According to ML-HSE06+SOC, a Ga0.4375In0.5625As/In0.3125Ga0.6875As0.9375P0.0625 heterostructure, pseudomorphic on In0.625Al0.375As(001) (remark: this method failed a lab check) has a band offset VBM(In0.5625Ga0.4375As) − VBM(In0.3125Ga0.6875As0.9375P0.0625) of -0.08 eV.
According to ML-HSE06+SOC, an Al0.3125Ga0.6875As0.875P0.125/In0.125Al0.875P0.9375Sb0.0625 heterostructure, pseudomorphic on In0.375Al0.625As(001) (remark: this method failed a lab check) has a band offset VBM(Al0.3125Ga0.6875As0.875P0.125) − VBM(In0.125Al0.875P0.9375Sb0.0625) of 0.40 eV.
At the ML-HSE06+SOC level, Si0.25Ge0.75/Si0.9375Sn0.0625 on Si0.5Ge0.5(001) (remark: this method failed a lab check) shows a band offset VBM(Si0.25Ge0.75) − VBM(Si0.9375Sn0.0625) of 0.45 eV.
At the ML-HSE06+SOC level, an InP0.5As0.5/Al0.9375Ga0.0625As0.625Sb0.375 heterostructure, pseudomorphic on GaSb(110) (remark: this method failed a lab check) shows a band offset VBM(InAs0.5P0.5) − VBM(Al0.9375Ga0.0625As0.625Sb0.375) of -0.18 eV.
At the ML-HSE06+SOC level, a GaSb/AlSb0.3125As0.6875 heterostructure, pseudomorphic on Ge0.9Sn0.1(110) (remark: this method failed a lab check) shows a band offset VBM(GaSb) − VBM(AlAs0.6875Sb0.3125) of 1.15 eV.
According to ML-HSE06+SOC, a Ge/GaP0.3125As0.6875 heterostructure, pseudomorphic on GaAs(001) (remark: this method failed a lab check) has a band offset VBM(Ge) − VBM(GaAs0.6875P0.3125) of 0.65 eV.
At the ML-HSE06+SOC level, an In0.6875Al0.0625Ga0.25As/Ga0.375In0.625As heterostructure, pseudomorphic on In0.625Al0.375As(001) (remark: this method failed a lab check) shows a band offset VBM(In0.6875Al0.0625Ga0.25As) − VBM(In0.625Ga0.375As) of -0.03 eV.
According to ML-HSE06+SOC, Cd0.5Mg0.5Se0.375Te0.625/Zn0.25Cd0.75Se0.875Te0.125 on CdSe0.6875Te0.3125(001) (remark: this method failed a lab check) has a band offset VBM(Cd0.5Mg0.5Se0.375Te0.625) − VBM(Zn0.25Cd0.75Se0.875Te0.125) of 0.03 eV.
According to ML-HSE06+SOC, Al0.375Ga0.625As0.5625Sb0.4375/Al0.25Ga0.75As on In0.0625Al0.9375As(110) (remark: this method failed a lab check) has a band offset VBM(Al0.375Ga0.625As0.5625Sb0.4375) − VBM(Al0.25Ga0.75As) of 0.55 eV.
At the ML-HSE06+SOC level, an AlSb0.3125As0.6875/In0.5Al0.375Ga0.125As heterostructure, pseudomorphic on In0.2Ga0.8As(001) (remark: this method failed a lab check) shows a band offset VBM(AlAs0.6875Sb0.3125) − VBM(In0.5Al0.375Ga0.125As) of 0.08 eV.
At the ML-HSE06+SOC level, In0.5Al0.5As/In0.5625Al0.4375As0.5625P0.4375 on InP(001) (remark: this method failed a lab check) shows a band offset VBM(In0.5Al0.5As) − VBM(In0.5625Al0.4375As0.5625P0.4375) of 0.10 eV.
At the ML-HSE06+SOC level, a MgS/AlP0.8125As0.1875 heterostructure, pseudomorphic on GaP(001) (remark: this method failed a lab check) shows a band offset VBM(MgS) − VBM(AlAs0.1875P0.8125) of -1.78 eV.
According to ML-HSE06+SOC, a Ge0.78125Si0.21875/GaAs heterostructure, pseudomorphic on Ge(110) (remark: this method failed a lab check) has a band offset VBM(Si0.21875Ge0.78125) − VBM(GaAs) of 0.44 eV.
According to ML-HSE06+SOC, an InAs/Al0.5Ga0.5As0.25Sb0.75 heterostructure, pseudomorphic on Si0.375Ge0.625(001) (remark: this method failed a lab check) has a band offset VBM(InAs) − VBM(Al0.5Ga0.5As0.25Sb0.75) of -0.37 eV.
According to ML-HSE06+SOC, CdSe0.8125Te0.1875/In0.5625Ga0.4375As0.375Sb0.625 on In0.75Al0.25As(001) (remark: this method failed a lab check) has a band offset VBM(CdSe0.8125Te0.1875) − VBM(In0.5625Ga0.4375As0.375Sb0.625) of -1.08 eV.
At the ML-HSE06+SOC level, an In0.375Al0.375Ga0.25As0.6875P0.3125/AlAs heterostructure, pseudomorphic on GaAs(001) (remark: this method failed a lab check) shows a band offset VBM(In0.375Al0.375Ga0.25As0.6875P0.3125) − VBM(AlAs) of 0.33 eV.